Estimated by a model fitted to DFT

{"formula": "c-Si", "case": "nearest-neighbor pair of a Cu interstitial and a Te_Si substitution", "xc": "surrogate HSE06", "binding energy evaluated at the valence band's top [eV]": -0.7}
{"formula": "rhombohedral LaAlO3", "sg": "R-3c", "case": "missing O atom beside Lu at a La site", "xc": "estimated HSE06", "remark": "shallow levels aren't counted", "ε(+1/0) measured down from the conduction band edge [eV]": 1.38}
{"formula": "α-Al2O3", "case": "Mn on Al's site next to Ti on Al's site", "xc": "ML-predicted HSE06", "remark": "shallow levels aren't counted", "location of ε(-1/-2) above the valence band edge [eV]": 6.8}
{"formula": "m-HfO2", "case": "nearest-neighbor pair of an oxygen atom at an interstitial site and boron at a hafnium site", "xc": "surrogate HSE06", "stabilization energy of the pair in B_Hf(-1) + O_i(0) → B_Hf–O_i(-1) [eV]": 0.8}
{"formula": "c-BN", "case": "vacancy on the B site beside substitutional Hf on the B sublattice", "xc": "estimated HSE06", "charge-neutral pair binding energy [eV]": 5.85}
{"formula": "beta-Ga2O3", "sg": "C2/m", "case": "first-neighbour pair formed by a vacancy left by a missing O atom and Te at a site normally held by O", "xc": "estimated HSE06", "energy released by the reaction Te_O(+4) + v_O(+2) → Te_O–v_O(+6) [eV]": -1.37}
{"formula": "cubic diamond (C)", "case": "O replacing a C atom beside N on the C site", "xc": "ML-estimated HSE06", "remark": "shallow levels aren't counted", "ε(0/-1) − E_V [eV]": 3.42}
{"formula": "zinc-blende GaAs", "sg": "F-43m", "case": "nearest-neighbour pair of B at a site normally held by Ga and F substituting for As", "xc": "ML-predicted HSE06", "neutral binding energy [eV]": 0.47}
{"formula": "zinc-blende SiGe", "sg": "F-43m", "case": "indium replacing a silicon atom paired with sulfur substituting for silicon, an ordered alloy", "xc": "surrogate HSE06", "remark": "shallow levels aren't counted", "energy of the 0/-1 transition below the conduction band bottom [eV]": 0.14}
{"formula": "bixbyite In2O3", "case": "Li interstitial immediately neighbouring a vacant O site", "xc": "ML-estimated HSE06", "remark": "shallow levels aren't counted", "transition level for +3/+2 relative to the VBM [eV]": 2.25}
{"formula": "4H-SiC", "sg": "P63mc", "case": "F_i interstitial beside Pt substituting for Si", "xc": "surrogate HSE06", "binding energy for all-neutral constituents [eV]": 2.02}
{"formula": "HfSiO4", "sg": "I41/amd", "case": "Sc on Si's site next to Sc on Si's site", "xc": "surrogate HSE06", "defect-pair binding energy for Sc_Si(-1) + Sc_Si(0) → Sc_Si–Sc_Si(-1) [eV]": 0.18}